# Surrogate-model predictions for materials that may not exist (not calculations)

According to ML-r²SCAN with hybrid band edges, Al₀.₇Y₀.₃O₁.₅ on GaN (remark: a learned potential made the glass; this method failed a lab check) has a conduction band step from GaN to Al₀.₇Y₀.₃O₁.₅ of 2.13 eV.
At the ML-r²SCAN with hybrid band edges level, Si₀.₅Y₀.₅O₁.₅N₀.₁₇ on Si (remark: a learned potential made the glass; this method failed a lab check) shows a conduction band step from Si to Si₀.₅Y₀.₅O₁.₅N₀.₁₇ of 2.06 eV.
According to ML-r²SCAN with hybrid band edges, amorphous La2O3 on Ge (remark: a learned potential made the glass; this method failed a lab check) has a conduction band step from Ge to La₂O₃ of 2.72 eV.
According to ML-r²SCAN with hybrid band edges, Hf₀.₉Si₀.₁O₁.₄₅N₀.₃₆ on 1L WS₂ (remark: a learned potential made the glass; this method failed a lab check) has a conduction band step from WS₂ to Hf₀.₉Si₀.₁O₁.₄₅N₀.₃₆ of 1.70 eV.
At the ML-r²SCAN with hybrid band edges level, Ge₀.₇Lu₀.₃O₁.₈₅ on InGaP₂ (remark: a learned potential made the glass; this method failed a lab check) shows a conduction band step from InGaP₂ to Ge₀.₇Lu₀.₃O₁.₈₅ of 1.00 eV.
According to ML-r²SCAN with hybrid band edges, Lu₀.₅Ba₀.₅O₀.₇₆N₀.₃₃ on GaN (remark: a learned potential made the glass; this method failed a lab check) has a conduction band step from GaN to Lu₀.₅Ba₀.₅O₀.₇₆N₀.₃₃ of 0.48 eV.
According to ML-r²SCAN with hybrid band edges, Hf₀.₈P₀.₂O₂.₁ on 4H-SiC (remark: a learned potential made the glass; this method failed a lab check) has a conduction band step from 4H-SiC to Hf₀.₈P₀.₂O₂.₁ of 1.48 eV.
According to ML-r²SCAN with hybrid band edges, B₀.₇Hf₀.₃O₁.₆₅ on 4H-SiC (remark: a learned potential made the glass; this method failed a lab check) has a conduction band step from 4H-SiC to B₀.₇Hf₀.₃O₁.₆₅ of 2.13 eV.
At the ML-r²SCAN with hybrid band edges level, Ga₀.₇Zr₀.₃O₁.₄₁N₀.₁₆ on InSb (remark: a learned potential made the glass; this method failed a lab check) shows a conduction band step from InSb to Ga₀.₇Zr₀.₃O₁.₄₁N₀.₁₆ of 1.89 eV.
At the ML-r²SCAN with hybrid band edges level, Sc₀.₇Y₀.₃O₀.₉₁N₀.₃₉ on 1L WS₂ (remark: a learned potential made the glass; this method failed a lab check) shows a conduction band step from WS₂ to Sc₀.₇Y₀.₃O₀.₉₁N₀.₃₉ of 2.38 eV.
According to ML-r²SCAN with hybrid band edges, Si₀.₉Ga₀.₁O₁.₉₅ on GaN (remark: a learned potential made the glass; this method failed a lab check) has a conduction band step from GaN to Si₀.₉Ga₀.₁O₁.₉₅ of 3.47 eV.
At the ML-r²SCAN with hybrid band edges level, Sm₀.₉B₀.₁O₁.₅ on SiGe (remark: a learned potential made the glass; this method failed a lab check; 4f levels left out) shows a conduction band step from SiGe to Sm₀.₉B₀.₁O₁.₅ of 2.03 eV.
According to ML-r²SCAN with hybrid band edges, B₀.₈Al₀.₂O₁.₅ on InP (remark: a learned potential made the glass; this method failed a lab check) has a conduction band step from InP to B₀.₈Al₀.₂O₁.₅ of 4.77 eV.
At the ML-r²SCAN with hybrid band edges level, Pr₂O₃ on Si₃Ge (remark: a learned potential made the glass; this method failed a lab check; 4f levels left out) shows a conduction band step from Si₃Ge to Pr₂O₃ of 1.82 eV.
According to ML-r²SCAN with hybrid band edges, Al₀.₅Mg₀.₅O₁.₇₁Nb₀.₁₉ on GaN (remark: a learned potential made the glass; this method failed a lab check) has a conduction band step from GaN to Al₀.₅Mg₀.₅O₁.₇₁Nb₀.₁₉ of 1.80 eV.
At the ML-r²SCAN with hybrid band edges level, Hf₂Y₂O₇ on SiGe₃ (remark: a learned potential made the glass; this method failed a lab check) shows a conduction band step from SiGe₃ to Hf₂Y₂O₇ of 2.40 eV.